* monoclinic SnBiF5 (C2/c, No. 15): ML-r²SCAN electronic permittivity by r2SCAN 3.08
* KUCl5 (R-3): ML-r²SCAN and r²SCAN+rVV10 electronic permittivity 2.90
* rhombohedral Gd2Ba6Te3O18 (R-3m, No. 166): ML-HSE06 electronic permittivity 3.68
* cubic ordered Hg0.75Cd0.25S (P-43m, No. 215): ML-r²SCAN electronic permittivity by r2SCAN 9.0
* tetragonal La2PbSe4 (I-42d, No. 122): ML-r²SCAN and r²SCAN+rVV10 electronic permittivity 9.8
* monoclinic V4Ba2As3S12F9 (P2_1/c, No. 14): ML-r²SCAN+U and HSE06 electronic permittivity 4.26
* orthorhombic MnB4O7 (Pmmn, No. 59): ML-r²SCAN+U electronic permittivity 3.17
* LiCuGa2Se4 (I-4): ML-HSE06 electronic permittivity 6.33
* trigonal BiLiSe2 (P-3m1, No. 164): ML-r²SCAN and r²SCAN+rVV10 electronic permittivity 10.9
* orthorhombic NbAg2RbS4 (I222, No. 23): ML-r²SCAN electronic permittivity 5.49
* BiBr3 (R-3): ML-r²SCAN and r²SCAN+rVV10 electronic permittivity 4.72
* cubic CaRa2SeO6 (Fm-3m, No. 225): ML-r²SCAN electronic permittivity 3.95
* monoclinic LuTbO3 (C2/c, No. 15): ML-r²SCAN electronic permittivity by r2SCAN 3.87
* orthorhombic Ga2Ba2O5 (Pbca, No. 61): ML-r²SCANh electronic permittivity 3.34
* Sr3Co2O5Br2 (Imm2): ML-r²SCAN+U and HSE06 electronic permittivity 4.66
* rhombohedral NbInNi2O6 (R3, No. 146): ML-HSE06 electronic permittivity 4.73
* MgSc10Se10S6 (R3m): ML-r²SCAN electronic permittivity by r2SCAN 7.16
* Cs2MgSe2 (R3m): ML-r²SCAN electronic permittivity by r2SCAN 3.80
* triclinic Ti3Zr3Gd2O15 (P1, No. 1): ML-HSE06 electronic permittivity 4.59
* monoclinic Al2Pb3S6 (C2/c, No. 15): ML-HSE06 electronic permittivity 6.82
* orthorhombic ZrLa2O5 (Pnma, No. 62): ML-r²SCAN electronic permittivity 4.36
* orthorhombic CoLuRbO3 (Cmcm, No. 63): ML-r²SCAN+U and HSE06 electronic permittivity 3.43
* hexagonal Al12BaO19 (P6_3mc, No. 186): ML-HSE06 electronic permittivity 3.07
* monoclinic In7HgAsPt2Se12 (P2_1/m, No. 11): ML-r²SCAN electronic permittivity 10.4
* orthorhombic LiAlTi2N4 (Pbcn, No. 60): ML-HSE06 electronic permittivity 8.4
* monoclinic TiAlLaBa3O8 (Pc, No. 7): ML-r²SCAN electronic permittivity by r2SCAN 3.82
* orthorhombic KC2PO4N4H6 (Fdd2, No. 43): ML-r²SCAN electronic permittivity by r2SCAN 2.46
* Na2Al2Se3S (C2): ML-r²SCAN and r²SCAN+rVV10 electronic permittivity 4.11
* orthorhombic CdBaKPTe (Cmc2_1, No. 36): ML-r²SCAN electronic permittivity 6.70
* rhombohedral SnIn2SrO6 (R3, No. 146): ML-r²SCAN+U and HSE06 electronic permittivity 3.83
* cubic La2KSb3O11 (Pn-3, No. 201): ML-HSE06 electronic permittivity 3.61
* rhombohedral Bi2MnCoO6 (R3, No. 146): ML-HSE06 electronic permittivity 7.27